Values estimated by a neural network for materials that may not exist (not simulated directly).

| formula | symmetry | theory | mean interband ε2 from 800 to 2500 nm |
|---|---|---|---|
| Si₃Ni₃Ge₉Ir₂PtRh₆ | R3̄c | ML-DFT (r2SCAN) | 29 |
| Cu₅Zn₂Al₂ | C2/m | ML-DFT (r2SCAN) | 25 |
| ReGe | P6₃/mmc | ML-DFT (r2SCAN) | 25 |
| Ce₃VCo₂ | Cmcm | ML-DFT (r2SCAN) | 52 |
| Sr₂PdPt₄As₃ | I4/mmm | ML-DFT (r2SCAN) | 22 |
| Ti₃Fe₂ | P4/mmm | ML-DFT (r2SCAN) | 29 |
| Zr₃Zn₇Ag₁₄Ru₇O₃₂ | C2/m | ML-DFT (r2SCAN) | 4 |
| LuBr | Fm-3m | ML-r2SCAN+rVV10 | 8 |
| Zr₄VAu₃ | P4/mmm | ML-DFT (r2SCAN) | 43 |
| Cr₃₂Ni₃Al | C2/m | ML-DFT (r2SCAN) | 33 |
| Y₄IrTe₂Se | P1̄ | ML-r2SCAN+rVV10 | 11 |
| Sc₃MgAg₄ | Im3̄m | ML-DFT (r2SCAN) | 22 |